Surrogate-model predictions

Al, Y_Al–V_Al complex, fcc / ML-r2SCAN / migration enthalpy: 1.12 eV